All results below come from a machine-learned surrogate that estimates what the named method would give; none is a calculation or measurement. Some random noise has been added.

We consider a defect pair in wurtzite GaN with the Fe interstitial next to Ag at a site normally held by Ga, for which the ML-HSE06 complex binding energy (sum of the two neutral formation energies minus that of the neutral pair) is about 4.25 eV.
In this work, the defect-pair binding energy (all species neutral, positive for attraction) for a defect pair in rutile SnO2 with a single Mo atom replacing Sn next to P substituting for O at the ML-HSE06 level is 1.20 eV.
Modelling C at a site normally held by O adjacent to interstitial Na in wurtzite BeO with ML-HSE06, one finds that the neutral-state binding energy is 5.7 eV.
The ML-HSE06 value of the defect-pair binding energy for the 1NN complex of Au at a site normally held by Te with one Cu atom adsorbed on the sheet in monolayer MoTe2 (remark: all defects neutral) is 1.0 eV.
With exchange and correlation described by ML-HSE06, the defect-defect binding energy for substitutional Te on the O site with Mn on the Hf sublattice as its nearest neighbour in HfSiO4 (I41/amd) (remark: all defects neutral) is 2.94 eV.
The ML-HSE06 data give the pair dissociation energy (energy needed to split the neutral pair into isolated neutral defects) for MgO with a single P atom replacing O sitting right next to one P atom in place of a host Mg atom as about 5.5 eV.
For the Zn_Mg substitutional defect next to the Ga_Mg substitutional defect in rock-salt MgO (remark: all defects neutral), the pairwise binding energy at the ML-HSE06 level of theory is about 0.89 eV.
Entry for Cr at a site normally held by Si and the S_i defect in adjacent positions in the ZrSiO4 (I41/amd) lattice: ML-HSE06 association energy (energy released on pairing, with all species neutral) = 1.8 eV.
When a complex of Ru on the W sublattice and an extra W atom between lattice sites at nearest-neighbour separation in bulk 2H-WSe2 is treated with ML-HSE06, the binding energy (separated minus paired, all defects neutral) is about 2.53 eV.
What does ML-HSE06 give for the neutral binding energy (referenced to the two isolated neutral defects, positive if pairing is favoured) of the Ru interstitial immediately neighbouring Ru at a site normally held by Al in LaAlO3 (R-3c)? about 0.85 eV.
ML-HSE06 predicts the binding energy (cost of moving the two defects far apart, all species neutral) for the nearest-neighbour pair of interstitial Cr and the As-on-Si substitution in zircon, ZrSiO4 to be 0.7 eV.
Evaluating the binding energy (drop in energy from two distant neutral defects to one neutral pair) for the F_Mo substitutional defect and one Na atom adsorbed on the sheet side by side in monolayer MoTe2 with ML-HSE06 gives 2.0 eV.
Note that the ML-HSE06 association energy (energy released on pairing, with all species neutral) for a single N atom replacing O and P substituting for Zr on neighbouring sites in monoclinic ZrO2 is 3.89 eV.
Within ML-HSE06, the neutral binding energy (referenced to the two isolated neutral defects, positive if pairing is favoured) for the first-neighbour pair formed by Be on the Si sublattice and the B interstitial in Si2N2O comes to 7.61 eV.
The value we adopt for the ML-HSE06 defect binding energy (pair and separate parts all uncharged, positive means bound) of the V_Cu defect with one Ta atom in place of a host Cu atom as its nearest neighbour in Cu2O is about 2.19 eV.
